formula	space group	theory	Fermi-level density of states g(E_F) in the presence of SOC [per eV per atom]
trigonal Ca9N2Sn3	P-3m1	ML-r²SCAN	0.490